A fitted model's guesses for materials that may not exist (not simulated directly)

ML-DFT-r2SCAN run on ZnAs2O4 [P4_2/mbc] finished: optical dielectric constant = 3.90
ML-DFT-HSE06 run on chromium indium cobalt hydride (CrIn2CoH12) [C222_1] finished: optical dielectric constant = 4.71
ML-DFT-HSE06 run on Dy3WO6(BO3) [P6_3] finished: optical dielectric constant = 3.89
ML-DFT-HSE06 run on yttrium nickel oxide (Y2Ni2O7) [Fd-3m] finished: optical dielectric constant = 8.6
ML-r2SCAN and r2SCAN+rVV10 run on silver gold iodide (AgAuI4) [C2/c] finished: optical dielectric constant = 8.5
ML-r2SCAN and r2SCAN+rVV10 run on BaSi2S5 [I-42m] finished: optical dielectric constant = 4.37
ML-DFT-HSE06 run on Bi2OS2 [P4/nmm] finished: optical dielectric constant = 13.2
ML-DFT-r2SCAN run on Ca3Np2B2Cl4O11 [P1] finished: optical dielectric constant = 3.52
ML-DFT-r2SCAN run on Mg3Fe2Ga4Te12 [I-42m] finished: ε_elec from r2SCAN = 8.8
ML-DFT-HSE06 run on Ca6Ge2Sb4Te13 [P-1] finished: optical dielectric constant = 14.8
ML-DFT-HSE06 run on K8Na2Np4U2PaSe18 [P1] finished: optical dielectric constant = 5.24
ML-r2SCAN and r2SCAN+rVV10 run on GeSe [Ama2] finished: optical dielectric constant = 14.0
ML-DFT-HSE06 run on neodymium nickel cobalt oxide (Nd2NiCoO6) [P2_1/c] finished: optical dielectric constant = 7.31
ML-DFT-r2SCAN run on Ba2SiBiSbAs2 [Fdd2] finished: ε_elec from r2SCAN = 11.5
ML-DFT-HSE06 run on AlTi(BO3)2 [P2/c] finished: optical dielectric constant = 3.37
ML-DFT-HSE06 run on SrZnOSe [P6_3mc] finished: optical dielectric constant = 4.60